# Properties predicted by machine learning (not simulated directly)

Crystal & Space group & System & Theory & Ionization energy [eV] \\
\hline
La2Y2O5(O2) & P-3m1 & (0001) slab, from the bulk band edges & ML-HSE06 & 6.36 \\
(110) WSiO5 surface & I4/m & from the bulk band edges & ML-r2SCAN & 8.62 \\